README: all listed values are machine-learned estimates of what the stated method would give and should not be cited as calculations or measurements. Some random noise has been added.

Based on surrogate HSE06, the defect-pair binding energy for one Ca atom in place of a host Ti atom directly beside interstitial Ta in TiO2 (I41/amd) (remark: all defects neutral) is estimated at 4.04 eV.
For the relaxed film-substrate work of separation for the Ru(0001)/fluorite-type CdF2(111) stack with F impurities at 8.0e14 cm⁻² between the layers (remark: not checked against measurements), the surrogate r2SCAN value is 0.9 J/m2.
The interface segregation energy obtained with surrogate r2SCAN for an extra Sc atom between lattice sites at the interface of Sn on Si(001) (remark: an idealized interface) is -2.0 eV.
Using surrogate HSE06, we find that the defect binding energy (pair and separate parts all uncharged, positive means bound) for substitutional N on the Ge site directly beside the C_Ge substitutional defect in SiGe, ordered as zinc blende (the real alloy is random) is about 0.59 eV.
Estimated pair stabilization energy (energy saved by combining two neutral defects into a neutral complex) for the Pt_i defect and an extra Al atom between lattice sites side by side in zinc-blende ZnS (surrogate HSE06): about 2.1 eV.
